V2Te homobilayer by ML-r2SCAN+rVV10 (remark: this method failed a lab check) -> ideal work of separation 0.42 J m⁻²
FeCl3 homobilayer by ML-r2SCAN+rVV10 (remark: this method failed a lab check) -> ideal work of separation 0.19 J m⁻²